Estimates, from a fitted model

# ML-estimated band gap energy [eV]; ML-estimated melting temperature T_m [kelvins]
Cd$_{0.195}$Cu$_{1.755}$Zn$_{1.1}$Sn$_{0.96}$S$_{4}$: 1.50 1223
SrCa$_{2}$Hf$_{2}$O$_{7}$ (strontium calcium hafnium oxide) (No. 139): 5.75 2571
EuGa$_{2}$O$_{4}$ (europium gallium oxide): 2.70 1751
Rb$_{3}$SmBr$_{6}$ (rubidium samarium bromide): 4.85 1002
K$_{2}$ZnGe$_{3}$Te$_{8}$: 1.10 783
Na2LiAs: 1.29 1049
GeSe$_{3}$S$_{3}$Pd$_{2}$: 1.49 853
Ti(WO4)2: 3.44 1591
Tb(AgTe)$_{3}$: 0.60 1217
Ag$_{3}$SeH: 0.99 836
Rb3Cr2P3S12: 1.55 994
Mg$_{2}$Ge$_{0.1}$Si$_{0.9}$: 0.80 1330
Cs$_{2}$SnI$_{4.79}$Cl$_{1.21}$: 1.56 715
Sb$_{2}$Se$_{0.9}$S$_{2.1}$: 1.41 823
Bi0.99Y0.01F3: 4.20 919
KSrAs (potassium strontium arsenide) (No. 189): 1.05 1365